Output of a DFT surrogate for possibly hypothetical materials:

ML-r2SCAN gives a neutral P vacancy in NiScP (P4/nmm) (P-rich) a formation energy of 4.1 eV.
an ML model of a dielectric-dependent hybrid with spin–orbit coupling gives the interface of β-AlIn$_{0.25}$Ga$_{0.75}$O$_{3}$ with β-Ga$_{2}$O$_{3}$, pseudomorphic on β-Al$_{0.5}$Ga$_{1.5}$O$_{3}$(010) (remark: this method failed a lab check) an E$_{c}$(β-Ga$_{2}$O$_{3}$) - E$_{c}$(β-AlIn$_{0.25}$Ga$_{0.75}$O$_{3}$) of -0.6 eV.
ML-r2SCAN gives Y6ON2 (C2/m) a ΔH$_{f}$ of -1.5 eV per atom.
ML-r2SCAN and r2SCAN+rVV10 gives orthorhombic CuGePS (Pca2$_{1}$, No. 29) a static dielectric constant ε$_{0}$ of 13.
ML-r2SCAN predicts that orthorhombic AuY (Cmcm, No. 63) (remark: without LO-TO splitting) has a top zone-centre optical mode of 152 1/cm.
ML-r2SCAN predicts that a (001)-oriented surface of monoclinic Sn$_{2}$Ni$_{3}$Hf (C2/m, No. 12) has an energy of sulfur adsorption with the regularized-restored SCAN (r²SCAN) functional of -1.4 eV.
ML-r2SCANh gives monoclinic CdZnN$_{4}$F$_{2}$ (C2/m, No. 12) a high-frequency relative permittivity of 2.5.
ML-r2SCAN+rVV10 gives rhombohedral Sr$_{6}$Ba$_{6}$Sb$_{6}$SeO$_{5}$ (R32, No. 155) a predicted E$_{g}$ of 1.0 eV.